Task: estimate the ML-r2SCAN+rVV10 result for the (130) facet of Re$_2$Rh [#63].
Answer: surface energy 3.5 J/m²

Q: What does ML-r2SCAN+rVV10 give for C$_{10}$H$_{14}$N$_2$MgO$_6$ [#4]?
A: The predicted band gap is 4.1 eV.

Q: What does ML-r2SCAN+rVV10 give for tetragonal AgYTe$_2$ (100) deposited on rhombohedral LiRhO$_2$ (10$\bar{1}$4) (remark: this method failed a lab check)?
A: The work of separation is 0.8 J/m².

Q: What does ML-r2SCAN+rVV10 with HSE06 band edges give for Rh(001) on BaWO4(101) (scheelite structure)?
A: The electron barrier is 2.5 eV.

Task: estimate the ML-hybrid DFT (HSE06) result for Sr$_2$Ca$_2$SbAsO [#107].
Answer: electronic permittivity 6.9

Task: estimate the ML-DFT (r2SCAN) result for Zr$_2$Ni$_3$CuIn$_2$ [#156].
Answer: shear modulus 64 GPa

Task: estimate the ML model of the study of adsorption in HSE06+D4 (starting from r2SCAN's structures) result for the (001) facet of TiMoSi$_2$ [#4].
Answer: adsorption energy of OH by HSE06+D4 -1.3 eV

Task: estimate the ML-r2SCAN on a learned potential's paths result for N vacancy (V$_{N}$) diffusion in TaHfN [#129] (path: the easiest).
Answer: migration barrier 2.6 eV

Q: What does ML-DFT (r2SCAN) give for HgGa$_4$Sb$_4$Te [#160]?
A: The mean lattice thermal conductivity with one isotope of each element at 300 K by the Boltzmann equation in r2SCAN is 3 W/(m K).

Task: estimate the ML-r2SCAN+rVV10 result for SiSbSe glass (atomic ratio Si:Sb:Se = 12:19:69) (remark: a learned potential made the glass).
Answer: density 4.4 g/cm³

Q: What does ML-r2SCAN+rVV10 give for a neutral N vacancy in Sr$_2$HgN$_2$ [#139] (N-rich chemical potentials)?
A: The formation energy is 0.8 eV.

Q: What does ML-DFT (r2SCAN) give for Al–Si–Mg–Y–O glass (11.9 at.% Al, 11.9 at.% Si, 9.5 at.% Mg, 6.3 at.% Y and 60.5 at.% O) (remark: a learned potential made the glass)?
A: The predicted gap with tail states is 4.4 eV.